amorphous aluminum-hydrogen (49 at.% Al and 51 at.% H, mass density 1.779 g cm⁻³) / ML-r²SCAN+rVV10 (remark: a learned potential made the glass) / formation energy -0.11 eV/atom
amorphous Ge36.1Mg1.9O37.8N24.2 / ML-r²SCAN+rVV10 (remark: a learned potential made the glass) / formation energy -1.14 eV/atom
amorphous BC:H (43 at.% B, 22 at.% C and 35 at.% H, mass density 1.297 g cm⁻³) / ML-r²SCAN+rVV10 (remark: a learned potential made the glass) / formation energy 0.10 eV/atom
amorphous Zr16Ga15.2Hf9.8O28.3N30.7 / ML-r²SCAN+rVV10 (remark: a learned potential made the glass) / formation energy -2.14 eV/atom